Ag3TaTe2 in R3m
functional: ML-r2SCAN+rVV10
estimated band gap: 0.00 eV

glassy Ge27Sb4As69
functional: ML-hybrid DFT (HSE06)
remark: a learned potential made the glass
estimated gap without tail states: 1.61 eV

Ta4TiZn in P4/mcc
functional: ML-DFT (r2SCAN)
bulk modulus: 180 GPa

interface of Al0.875Ga0.125As0.75P0.25 with Zn0.25Cd0.1875Mg0.5625Se, pseudomorphic on GaAs(001)
functional: ML-HSE06+SOC
remark: this method failed a lab check
hole barrier from the first layer into the second: 0.85 eV